Surrogate-model predictions

## α-quartz SiO2 in P3221, Br on O's site next to Mg on Si's site
surrogate DFT-HSE06 results
binding energy (positive if they attract) (Br_O(-1) + Mg_Si(-2) → Br_O–Mg_Si(-3)): -0.42 eV

## GaN (gallium nitride), nearest-neighbor Fe_Ga–Cl_i pair
estimated DFT-HSE06 results
binding energy (positive if they attract) (between neutral defects): 1.02 eV

## monoclinic zirconia in P21/c, nearest-neighbor C_Zr–H_i pair
ML-estimated DFT-HSE06 results
binding energy (positive if they attract) (C_Zr(+1) + H_i(+1) → C_Zr–H_i(+2)): 0.98 eV

## 4H-silicon carbide in P63mc, nearest-neighbor Cl_Si–S_C pair
ML-estimated DFT-HSE06 results
binding energy (positive if they attract) (between neutral defects): 3.35 eV

## diamond-cubic Ge in Fd-3m, P on Ge's site next to Ta on Ge's site
ML-estimated DFT-HSE06 results
binding energy (positive if they attract) (between neutral defects): 0.37 eV

## HfZrO4 (HZO) in Pc, nearest-neighbor As_Hf–Mg_Hf pair, chemically ordered alloy
ML-predicted DFT-HSE06 results
binding energy (positive if they attract) (As_Hf(-1) + Mg_Hf(-2) → As_Hf–Mg_Hf(-3)): 0.03 eV

## monoclinic HfO2 in P21/c, F on O's site next to interstitial C
ML-DFT-HSE06 results
binding energy (positive if they attract) (Fermi level at the host's own trapped hole's level): -0.95 eV

## corundum (alumina), nearest-neighbor Nb_Al–Cr_i pair
surrogate DFT-HSE06 results
binding energy (positive if they attract) (Fermi level at the valence band's top): -1.93 eV